Estimated by a model fitted to DFT

formula & system & functional & remark & result \\
\hline
hafnon, HfSiO4 & N on O's site next to interstitial Na & ML-estimated HSE06 & shallow levels aren't counted & location of ε(+1/0) above the valence band edge 2.08 eV \\
anatase TiO2 & first-neighbour pair formed by one F atom in an interstitial position and one Hf atom in place of a host Ti atom & ML-predicted HSE06 & shallow levels aren't counted & +1/0 thermodynamic level (from VBM) 0.8 eV \\
polar orthorhombic HfO2 & nearest-neighbour pair of Y substituting for Hf and Re on the Hf sublattice & surrogate HSE06 & shallow levels aren't counted & -5/-6 level, VBM-referenced 5.75 eV \\
α-quartz SiO2 & nearest-neighbour pair of Nb at a site normally held by Si and one F atom in place of a host O atom & ML-HSE06 & shallow levels aren't counted & energy of the 0/-1 transition above the valence band top 5.86 eV \\